Learned estimates of DFT results for possibly hypothetical materials.

Crystal  Space group  System  Functional  Result
BaS (100) grown on AlAs (100), lattice match 2  -  -  ML-r²SCAN+rVV10 with HSE06 band edges  valence-band edge of BaS above that of AlAs -1.62 eV
lanthanum gallium oxide La₃GaO  Pm3̄m  (1 0 0)-oriented surface  ML-r²SCAN+rVV10  γ_surf 1.05 J m⁻²